Estimates for ideal, clean interfaces

Task: estimate the surrogate r²SCAN+rVV10 result for Nb₃Pt(100)/LaRh(010).
Answer: work of separation 2.8 J/m²

Q: What does surrogate r²SCAN+rVV10 give for NiSb₂(010)/Cr₅B₃(101)?
A: The work of separation is 2.7 J/m².

Q: What does surrogate r²SCAN+rVV10 give for Ta₂GaC(0001)/trigonal Si₃N₄(10-10) (remark: this method failed a lab check: work of separation)?
A: The work of separation is 3.6 J/m².

Q: What does surrogate r²SCAN+rVV10 give for NiSi₂(110)/CsAu(110) (remark: this method failed a lab check: work of separation)?
A: The work of separation is 0.9 J/m².

Task: estimate the surrogate r²SCAN+rVV10 result for Fd-3m LaNi2(111) on Fm-3m BaS(100) (remark: this method failed a lab check: work of separation).
Answer: work of separation 1 J/m²

Q: What does surrogate r²SCAN+rVV10 give for Be(0001)/Ti₅Al₂C₃(0001)?
A: The work of separation is 4.3 J/m².

Q: What does surrogate r²SCAN+rVV10 give for Ni₂Si(101)/BaMg₂P₂(0001) (remark: this method failed a lab check: work of separation)?
A: The work of separation is 1.7 J/m².

Task: estimate the surrogate r²SCAN+rVV10 result for I41md TaP(103) on Pbam Y4C5(010).
Answer: work of separation 2.4 J/m²

Task: estimate the surrogate r²SCAN+rVV10 result for CuZn(110) on Ni₂B(112) (remark: this method has passed no lab check, and failed one on pairs that react).
Answer: work of separation 3.4 J/m²

Task: estimate the surrogate r²SCAN+rVV10 result for LaN(100)/SrTiO₃(100).
Answer: work of separation 3.6 J/m²

Q: What does surrogate r²SCAN+rVV10 give for Cmcm BaPd(010) on P4/mmm TiAl(110)?
A: The work of separation is 1 J/m².

Q: What does surrogate r²SCAN+rVV10 give for SrAg₅(0001)/Nd(0001)?
A: The work of separation is 2 J/m².

Q: What does surrogate r²SCAN+rVV10 give for Pd₄S(001)/Nb₅Ge₃(211)?
A: The work of separation is 4.4 J/m².

Task: estimate the surrogate r²SCAN+rVV10 result for TaB(010)/rhombohedral MoS₂(0001) (remark: this method failed a lab check: work of separation).
Answer: work of separation 1.9 J/m²

Q: What does surrogate r²SCAN+rVV10 give for Ce(111) on C-ended W2C(110) (ζ-Fe2N structure) (remark: this method has passed no lab check, and failed one on pairs that react)?
A: The work of separation is 4.1 J/m².

Task: estimate the surrogate r²SCAN+rVV10 result for Cmcm HfSi2(021) on Pm-3m YPt3(110).
Answer: work of separation 4.4 J/m²